Ba4Ga2NiSeO7 [P21/m] (calculated at 300 K) was studied in ML-DFT (r2SCAN), where its lattice thermal diffusivity equals 0.76 mm²/s. Within ML-DFT (r2SCAN), Zn3Cd4SnC6N2O24 [C2] (at 300 K) is found to have a lattice thermal diffusivity of 0.77 mm²/s. CaPS4 [P-1] (calculated at 300 K) was studied in ML-r2SCAN+rVV10, where its lattice thermal diffusivity equals 0.87 mm²/s. Cu4CdSi2S7 [C2] (at 300 K) was studied in ML-DFT (r2SCAN), where its lattice thermal diffusivity equals 1.76 mm²/s. MgAs2O7 [P-3m1] (calculated at 300 K) was studied in ML-r2SCAN+U, where its lattice thermal diffusivity equals 2.60 mm²/s. Ba2SnTe3F2 [Pnma] (at 300 K) was studied in ML-r2SCAN+rVV10, where its lattice thermal diffusivity equals 0.92 mm²/s. Within ML-DFT (r2SCAN), Pr2ZnCd5O9 [Pbam] (calculated at 300 K) is found to have a lattice thermal diffusivity of 0.95 mm²/s. Within ML-r2SCAN+rVV10, Ba2AuAs [Fm-3m] (at 300 K) is found to have a lattice thermal diffusivity of 0.86 mm²/s. Within ML-DFT (r2SCAN), Ho2Mg(SO4)2(TeO3)2 [P-1] (calculated at 300 K) is found to have a lattice thermal diffusivity of 0.85 mm²/s. Nd2ZrTe5 [Pnma] (calculated at 300 K) was studied in ML-DFT (r2SCAN), where its lattice thermal diffusivity equals 1.02 mm²/s. SrNi(PO4)2 [R-3] (calculated at 300 K) was studied in ML-r2SCAN+U, where its lattice thermal diffusivity equals 1.57 mm²/s. Within ML-r2SCAN+rVV10, CsAcCe2ThS7 [R-3m] (calculated at 300 K) is found to have a lattice thermal diffusivity of 1.59 mm²/s. Ca4FeRuO8 [Cmmm] (calculated at 300 K) was studied in ML-r2SCAN+U, where its lattice thermal diffusivity equals 1.10 mm²/s. Ca3Ag6As4S12 [R3] (at 300 K) was studied in ML-DFT (r2SCAN), where its lattice thermal diffusivity equals 0.280 mm²/s. Within ML-DFT (r2SCAN), Lu12CrTeO24 [R3] (calculated at 300 K) is found to have a lattice thermal diffusivity of 1.47 mm²/s. Within ML-r2SCAN+U, TlW2F6 [C2] (calculated at 300 K) is found to have a lattice thermal diffusivity of 0.358 mm²/s. CdZnSn2Sb4 [I-4] (calculated at 300 K) was studied in ML-r2SCAN+rVV10, where its lattice thermal diffusivity equals 5.8 mm²/s. Within ML-DFT (r2SCAN), Rb2Ni2O3 [I41/amd] (calculated at 300 K) is found to have a lattice thermal diffusivity of 1.33 mm²/s. Within ML-r2SCAN+rVV10, LaAuSe2 [Pmn21] (calculated at 300 K) is found to have a lattice thermal diffusivity of 0.52 mm²/s. Within ML-r2SCAN+rVV10, CdZn2Se3 [Pm] (calculated at 300 K) is found to have a lattice thermal diffusivity of 3.41 mm²/s. Within ML-r2SCAN+rVV10, GeNCl [P21/m] (calculated at 300 K) is found to have a lattice thermal diffusivity of 4.6 mm²/s. Sr2Al6O5(BO3)4 [Cm] (calculated at 300 K) was studied in ML-DFT (r2SCAN), where its lattice thermal diffusivity equals 1.02 mm²/s. Hf2MgZrTe4S3 [Ccc2] (calculated at 300 K) was studied in ML-r2SCAN+rVV10, where its lattice thermal diffusivity equals 2.96 mm²/s. ordered Ba1.5Sr0.5Si [Pmc21] (calculated at 300 K) was studied in ML-DFT (r2SCAN), where its lattice thermal diffusivity equals 0.82 mm²/s.